Estimates for ideal, clean interfaces

ML-r2SCAN+rVV10 predicts that F-43m NiMnSb(111) on Pmn21 Cu3AsS4(010) (remark: this method failed a lab check: work of separation) has a separation work of 2.56 J m-2. ML-r2SCAN+rVV10 predicts that TiRe(100) on LaPt₂(111) has a separation work of 3.73 J m-2. ML-r2SCAN+rVV10 gives MoP(10-11) on Cu₃Au(110) a separation work of 3.06 J m-2. ML-r2SCAN+rVV10 gives CaSO₄(100) on InSiTe₃(0001) a separation work of 0.24 J m-2.